Machine-learning estimates, not calculations

Formula  Case  Functional  Binding energy (positive if they attract) (Fermi level at the conduction band's bottom) [eV]
hexagonal gallium(III) nitride  pair made of Cl substituting for N and La substituting for Ga (Cl_N–La_Ga)  ML-estimated hybrid DFT (HSE06)  0.28